Estimates from a network trained on simulations

Crystal & Functional & Remark & Result \\
\hline
amorphous Al43Fe29Nb28 oxide & ML-r2SCAN & a learned potential made the glass & static dielectric constant 14 \\
Pd(001) in contact with Bi$_2$O$_3$(010) (bismite structure) & ML-r²SCAN+rVV10 with HSE06 band edges & - & electron barrier 1.6 eV \\